These notes report only estimates from a machine-learned model of what the named methods would give, not calculations or measurements. Some random noise has been added.

In the case of germanium containing the Li interstitial attached to a vacancy decorated with three In on adjacent substitutional sites (remark: all defects neutral), the interstitial-to-cluster binding energy from ML-HSE06 is 0.9 eV.
The ML-r2SCAN+rVV10 functional places the work of separation after relaxation for MoSi2(110) (molybdenum disilicide structure) covered first with 1.1e15 Cr atoms per square centimetre and then with Zn(0001) (remark: this method has passed no lab check, and failed one on pairs that react) at 3.69 J/m².
Method: ML-HSE06; property: complex binding energy (sum of the two neutral formation energies minus that of the neutral pair); structure: the 1NN complex of N at an interstitial site with the Zn_i defect in Ge; value: 2.2 eV.
Within the ML-HSE06 approximation, the pair binding energy for the first-neighbour pair formed by the Ag_i defect and substitutional Sr on the Ge site in Ge (remark: all defects neutral) takes the value 2.1 eV.
Q: What is the ML-r2SCAN relaxed separation work (lower of the values for leaving the impurity on the film or on the substrate) for the TiN(001)/MoB(112) (α-MoB structure) junction incorporating an amount of N equivalent to 0.33 ML (remark: not checked against measurements)? A: 1.82 J/m².
For reference, the ML-r2SCAN work of separation (relaxed separated slabs minus the joined interface, per unit area, with the impurity on its preferred side) for the Au(111)-on-rock salt-type NaF(001) interface carrying 9.6 atoms of F per square nanometre (remark: not checked against measurements) is about 0.08 J/m2.
